# Approximate values from a learned model (not first-principles results)

With ML-HSE06 hybrid DFT, we obtain for Mg2BeO3 (Pm) an estimated bandgap of 5.6 eV. With ML-r2SCAN meta-GGA, we obtain for ScPd2Ge (011) (Pnma) a work function of 3.6 eV. With ML-r2SCAN meta-GGA, we obtain for Al3Fe (C2/c) a plasma energy of 1.8 eV. Calculations on YGaTeO6 (Pc) with ML-SCAN yield a ΔE_f of -2.2 eV/atom. With ML-HSE06 hybrid DFT, we obtain for Y2WO6 (P212121) an ε_s of 19. With ML-r2SCAN+rVV10, we obtain for Ag2GeSiTe4 (Fmm2) a rigidity modulus of 14 GPa. Calculations on amorphous SiO2/HfO2 with an oxide layer of Sn, at 3.6×10¹⁴ cations/cm² with ML-r2SCAN meta-GGA (remark: a learned potential made the glass; this method failed a lab check; the HfO2 is largely crystalline) yield a change in threshold voltage of -0.02 V. Calculations on monolayer PtSe2 on HfSiS with ML-r2SCAN+rVV10 with HSE06 band edges (remark: this method failed a lab check) yield a φ_Bn of 0.8 eV. With ML-r2SCAN+rVV10, we obtain for a neutral S vacancy in ScBiS3 (P21/m) (S-rich limit) a defect formation enthalpy ΔH_f of 1.9 eV. With ML-HSE06 hybrid DFT, we obtain for As2Te2Se (0001) (R-3m) (from the bulk band edges) an E_vac − E_VBM of 4.9 eV. Calculations on Mg3ZnSe4 (210) (P-43m) with ML-RPBE yield a RPBE adsorption energy of H of 1.2 eV. Calculations on Mg4In3Sn (Pmma) with ML-r2SCAN meta-GGA yield a ΔE_f of -0.1 eV/atom. Calculations on a Ti vacancy in Na3LiTi2Se6 (C2/m) with ML-HSE06 hybrid DFT (remark: further charges may be stable) yield a (−1/0) CTL above the VBM of 0.6 eV. With ML-r2SCAN+rVV10 with HSE06 band edges, we obtain for Rh incorporated on the Be sublattice in Cd4BeSe5 (I-4) (at the defect's most favorable μ limit) (remark: further charges may be stable) a defect formation enthalpy with the Fermi energy at midgap of 1.3 eV. Calculations on ZrTi2Ga3Pd3 (P4/m) with ML-r2SCAN meta-GGA yield a ΔE_f of -0.7 eV/atom. Calculations on cubic Si(100) with a hexagonal Re(10-11) overlayer with ML-r2SCAN+rVV10 (remark: this method failed a lab check) yield a work of separation (WoS) of 4.2 J/m2. With ML-r2SCAN+rVV10, we obtain for Y2Al4Co3H12 (P1) an estimated bandgap of 0.1 eV. Calculations on Zr0.49Zn0.2Si0.17Mg0.14O1.66 glass with ML-r2SCAN+rVV10 (remark: a learned potential made the glass) yield a Young's modulus of elasticity of 118 GPa. Calculations on Cs incorporated on the Sn sublattice in Pt2SnS6 (C2/m) with ML-r2SCAN+rVV10 with HSE06 band edges (remark: further charges may be stable) yield a (−1/0) CTL above the VBM of 0.8 eV. With ML-HSE06 with spin-orbit coupling, we obtain for TiNbO4 (P21/c) an estimated bandgap of 1.3 eV. With ML-r2SCAN+rVV10, we obtain for HgGe2S3 (P3m1) (remark: without LO-TO splitting) a highest phonon wavenumber at q = 0 (without LO–TO splitting) of 335 1/cm. Calculations on K4O(SO4) (P-1) with ML-r2SCAN meta-GGA yield a valence-band hole effective mass of 16 m_0. With ML-r2SCAN+rVV10, we obtain for P42/mnm MgF2(101) on C2/m NiPS3(001) (remark: this method failed a lab check) a work of separation (WoS) of 0.3 J/m2. Calculations on BeW on amorphous HfO2 with ML-r2SCAN meta-GGA (remark: a learned potential made the glass; this method failed a lab check) yield an effective metal work function of 3.8 eV.